Machine-learning estimates, not calculations

InP (F-43m), 0 state of interstitial Pt atoms, zinc-blende; ML-predicted r2SCAN; migration energy: 0.74 eV
Si (Fd-3m), Lu_Si-V_Si pair with charge +1, diamond-cubic; ML-predicted r2SCAN; long-range migration barrier: 2.53 eV
In0.5Ga0.5As, with In and Ga in alternate (001) planes (the real alloy is mostly random), complex of the Ba-on-In substitution and one Co atom in an interstitial position at nearest-neighbour separation; ML-estimated HSE06; binding energy, neutral complex from neutral partners: 1.07 eV
bcc Mo, Lu_Mo + V_Mo complex; estimated r2SCAN; migration barrier: 1.65 eV
BN (F-43m), F substituting for N next to an O atom occupying a N site; ML-predicted HSE06; binding energy (positive if they attract) (Fermi level at mid-gap): -0.94 eV
InGaZnO4 (P2/m), Be on Zn's site next to Sc on Zn's site, an ordered alloy; estimated HSE06; binding energy, neutral complex from neutral partners: 0.14 eV
β-Si3N4, Ta-on-Si substitution in the first coordination shell of the Hf-on-Si substitution; estimated HSE06; charge-conserving binding energy for Hf_Si(0) + Ta_Si(-1) → Hf_Si–Ta_Si(-1): 1 eV
germanium, K interstitial adjacent to an extra H atom between lattice sites; ML-HSE06; fixed-charge binding energy (q = +2): -0.01 eV